# Values estimated by a neural network (not simulated directly)

ZrZnO6 in P4/mmm, No. 123 / ML-DFT (r2SCAN) / bulk modulus: 119 GPa